Sr2V2O7 (strontium pyrovanadate) (No. 2), Va_Sr migration, ion charge: 2, path: the easiest; ML-HSE06 on a learned potential's paths; activation barrier for hopping 1.35 eV
Ag2Y3Zn (No. 65), V_Y migration, path: the easiest; ML-r2SCAN on a learned potential's paths; activation barrier for hopping 0.71 eV
ordered Ga0.5Al0.5N (No. 156), V_Al migration, ion charge: 3, path: the easiest; ML-HSE06 on a learned potential's paths; activation barrier for hopping 2.38 eV
Co4NbNi (No. 216), interstitial cobalt (Co_i) diffusion, path: the easiest; ML-r2SCAN on a learned potential's paths; activation barrier for hopping 0.47 eV
ZnS (zinc sulphide) (No. 186), interstitial zinc (Zn_i) diffusion, ion charge: 2, path: the easiest; ML-r2SCAN on a learned potential's paths; activation barrier for hopping 0.57 eV
AlIrO8V2 (No. 12), interstitial aluminum (Al_i) diffusion, ion charge: 1, path: the easiest; ML-r2SCAN on a learned potential's paths; activation barrier for hopping 1.22 eV
NaHgSCl (Pmma), Na migration by the vacancy mechanism, charge: 1, path: the easiest; ML-r2SCAN+rVV10 on a learned potential's paths; activation barrier for hopping 0.39 eV
CrSi2 (Fddd), Si migration by the vacancy mechanism, path: the easiest; ML-r2SCAN on a learned potential's paths; activation barrier for hopping 0.44 eV